Task: estimate the ML-r2SCAN meta-GGA result for monoclinic Ac4 Al16 Ca3 La1 Ni8 in C2/m.
Answer: ε″ (interband, 1.5 eV) 25

Task: estimate the ML-r2SCAN meta-GGA result for tetragonal Fe1 Rh2 Sc2 in I4/mmm.
Answer: ε″ (interband, 1.5 eV) 26

Task: estimate the ML-r2SCAN meta-GGA result for Ca4Pt3Te in Pmm2.
Answer: ε″ (interband, 1.5 eV) 13

Task: estimate the ML-r2SCAN meta-GGA result for cubic neptunium dodecaboride in Fm-3m.
Answer: ε″ (interband, 1.5 eV) 15

Task: estimate the ML-r2SCAN meta-GGA result for orthorhombic Ge21 La3 Nb7 Ru12 in Pmma.
Answer: ε″ (interband, 1.5 eV) 22

Q: What does ML-r2SCAN meta-GGA give for monoclinic Ag1 La6 Ru2 in C2/m?
A: The ε″ (interband, 1.5 eV) is 27.

Q: What does ML-r2SCAN meta-GGA give for orthorhombic Cu1 Ge4 Mn6 Sn4 Y2 in Cmmm?
A: The ε″ (interband, 1.5 eV) is 26.

Task: estimate the ML-r2SCAN+rVV10 result for monoclinic Au1 In6 Te5 in C2/m.
Answer: ε″ (interband, 1.5 eV) 21